Exercise 4. Use the fact that the ML-estimated direct gap of Eu₂S₃ (europium sulfide) is 1.1 electron volts.